Rough figures, taken from calculations and perturbed at random

formula & symmetry & case & theory & remark & result \\
\hline
alumina (Al$_2$O$_3$) & #12 & vanadium hopping between interstitial positions, θ-phase, q = +3, unpaired electrons: 2 & approximate HSE06 & - & migration barrier (along [0 1 0]) 1.18 eV \\
wurtzite AlN & - & Zr substituting for Al beside Si on the Al site & approximate HSE06 & the host may rearrange around Si_Al–Zr_Al(-1) & 0/-1 charge-state transition energy above the VBM 4.72 eV \\
4H-SiC & - & O substituting for C beside Mg substituting for Si & approximate HSE06 & at or just beyond a band edge in HSE06 & ε(+2/+1) − E_V -0.1 eV \\
monoclinic HfO2 & - & nearest-neighbour configuration of Si occupying one Hf site and In occupying one Hf site & approximate HSE06 & some electrons of In_Hf–Si_Hf(-2) may be the host's own & stabilization energy of the pair in In_Hf(-1) + Si_Hf(-1) → In_Hf–Si_Hf(-2) -0.24 eV \\
cubic InP & F-43m & tin in place of one indium atom beside magnesium on the indium site & approximate HSE06 & - & complex binding energy with E_F at mid-gap 0.03 eV \\
wurtzite GaN & - & Li_Ga-P_N complex & approximate HSE06 & Li_Ga–P_N(+4) can rearrange into a lower defect; Li_Ga–P_N(+4) has rearranged away from the named sites; Li_Ga–P_N(+2) can rearrange into a lower defect; Li_Ga–P_N can rearrange into a lower defect & transition level above valence band (+4/+2) 0.11 eV \\
monoclinic ZrO2 & - & nearest-neighbor pair of the O vacancy and Sr in place of one Zr atom & approximate HSE06 & - & -1/-2 charge-state transition energy above the VBM 4.5 eV \\
rhombohedral LaAlO3 & - & complex of N replacing an O atom and a vacancy on the O site & approximate HSE06 & N_O–v_O(+6) may not be converged & association energy for N_O(+4) + v_O(+2) → N_O–v_O(+6) -0.75 eV \\
α-quartz SiO2 & P3221 & F_O-V_O pair & approximate HSE06 & F_O–v_O(+3) may not be converged & energy of the +3/+1 transition above the valence band top 1.35 eV \\
Hf0.5Zr0.5O2 in hafnia's polar orthorhombic form, with Hf and Zr in alternate (001) planes & - & Si in place of one Hf atom beside Al at a Zr site & approximate HSE06 & - & E(0/-1) − E_VBM 0.69 eV \\
zinc-blende ZnSe & - & Hf atom at an interstitial site in charge state +4 & approximate HSE06 & In r2SCAN a form with the displaced host atom further from the guest, or the host further rearranged, lies up to 0.1 eV below the lowest compact form & energy barrier for diffusion (excluding formation) (in all three dimensions) 1.31 eV \\
β-Ga2O3 & - & In on the Ga site next to a missing Ga atom & approximate HSE06 & In_Ga–v_Ga(+1) can rearrange into a lower defect; In_Ga–v_Ga can rearrange into a lower defect; the host may rearrange around In_Ga–v_Ga(+1) & ε(+1/0) above the valence band maximum 0.72 eV \\
zinc-blende SiGe & F-43m & As on Si's site next to interstitial F, an ordered alloy & approximate HSE06 & As_Si–F_i(+2) can rearrange into a lower defect & energy of the +2/0 transition above the valence band top 0.13 eV \\
TaN & P-6m2 & substitutional P on the N sublattice diffusing with a N vacancy, WC-type & approximate r2SCAN & - & migration barrier (within the (0 0 1) plane) 5.1 eV \\
BN & P63/mmc & migration of interstitial molybdenum, hexagonal, charge +2, unpaired electrons: 2 & approximate r2SCAN & - & rate-limiting migration barrier (within the (0 0 1) plane) 1.82 eV \\
InGaZnO4 & P2/m & N on O's site next to W on In's site, an ordered alloy & approximate HSE06 & N_O–W_In(+7) has rearranged away from the named sites; N_O–W_In(+7) may not be converged; N_O(+4) may not be converged; W_In(+3) may not be converged & stabilization energy of the pair in N_O(+4) + W_In(+3) → N_O–W_In(+7) -2.38 eV \\